According to ML-r2SCAN+rVV10 with HSE06 band edges, monolayer phosphorene on RuO2(110) (remark: this method failed a lab check) has an electron barrier of 0.35 eV.

According to ML-r2SCAN+rVV10, melt-quenched amorphous Ga14Ge17Se56Sn13 (remark: a learned potential made the glass) has a Young's modulus of 27.6 GPa.

According to ML-r²SCAN, Mg4Rh2Al3 (C2/m) has a shear modulus of 46.1 GPa.

According to ML-r2SCAN+rVV10 with HSE06 band edges, the tetragonal CdGeAs2 (110)/TiO2 (100) [P42/mnm] heterojunction has a valence offset (film less substrate) of 2.79 eV.